Calculated results with some random noise added

{"compound": "cubic InP", "space_group": "F-43m", "system": "Mg-O pair (Mg(In)–O(P))", "method": "approximate DFT-HSE06", "binding energy (positive if they attract) (Mg_In(-1) + O_P(+1) → Mg_In–O_P(0)) [eV]": 0.81}
{"compound": "bixbyite In2O3", "system": "F-F pair (F(O)–F(O))", "method": "approximate DFT-HSE06", "binding energy (positive if they attract) (F_O(+1) + F_O(+1) → F_O–F_O(+2)) [eV]": -0.58}
{"compound": "α-quartz SiO2", "space_group": "P3221", "system": "Ga on Si's site next to interstitial Cu", "method": "approximate DFT-HSE06", "remark": "the host may rearrange around Ga_Si–Cu_i(-2); the host may rearrange around Cu_i(-1)", "binding energy (positive if they attract) (Ga_Si(-1) + Cu_i(-1) → Ga_Si–Cu_i(-2)) [eV]": -0.33}
{"compound": "diamond cubic Si", "system": "Pt-C pair (Pt(Si)–C(i))", "method": "approximate DFT-HSE06", "remark": "Pt_Si–C_i can rearrange into a lower defect", "binding energy (positive if they attract) (Pt_Si(+1) + C_i(0) → Pt_Si–C_i(+1)) [eV]": 1.23}
{"compound": "HfSiO4", "space_group": "I41/amd", "system": "Ti on Hf's site next to interstitial H", "method": "approximate DFT-HSE06", "binding energy (positive if they attract) (between neutral defects) [eV]": 2.85}
{"compound": "Hf1 O4 Zr1", "space_group": "Pc", "system": "C-Mg pair (C(O)–Mg(Hf)), ordered alloy structure", "method": "approximate DFT-HSE06", "remark": "the host may rearrange around Mg_Hf(0)", "binding energy (positive if they attract) (between neutral defects) [eV]": 5.72}
{"compound": "4H-SiC", "system": "Al-Ti pair (Al(Si)–Ti(Si))", "method": "approximate DFT-HSE06", "binding energy (positive if they attract) (Fermi level at mid-gap) [eV]": 0.23}
{"compound": "m-HfO2", "system": "Nb-N pair (Nb(Hf)–N(i))", "method": "approximate DFT-HSE06", "remark": "Nb_Hf–N_i(-2) can rearrange into a lower defect; Nb_Hf–N_i can rearrange into a lower defect; N_i(-3) can rearrange into a lower defect; the host may rearrange around N_i(-3); N_i can rearrange into a lower defect", "binding energy (positive if they attract) (Nb_Hf(+1) + N_i(-3) → Nb_Hf–N_i(-2)) [eV]": 1.82}
{"compound": "cubic Y2O3", "space_group": "Ia-3", "system": "Zr-O pair (Zr(Y)–O(i))", "method": "approximate DFT-HSE06", "binding energy (positive if they attract) (Zr_Y(+1) + O_i(0) → Zr_Y–O_i(+1)) [eV]": 0.68}
{"compound": "A-La2O3", "system": "F-Si pair (F(O)–Si(La))", "method": "approximate DFT-HSE06", "remark": "some electrons of F_O–Si_La(-5) may be the host's own; F_O–Si_La(-5) may not be converged; the host may rearrange around F_O–Si_La(-5)", "binding energy (positive if they attract) (Fermi level at the conduction band's bottom) [eV]": 2.56}
{"compound": "wurtzite GaN", "space_group": "P63mc", "system": "Sc-N pair (Sc(Ga)–N(i))", "method": "approximate DFT-HSE06", "binding energy (positive if they attract) (Fermi level at the valence band's top) [eV]": 0.07}
{"compound": "monoclinic ZrO2", "system": "C-Sr pair (C(O)–Sr(Zr))", "method": "approximate DFT-HSE06", "remark": "the host may rearrange around C_O(+4)", "binding energy (positive if they attract) (C_O(+4) + Sr_Zr(-2) → C_O–Sr_Zr(+2)) [eV]": 2.01}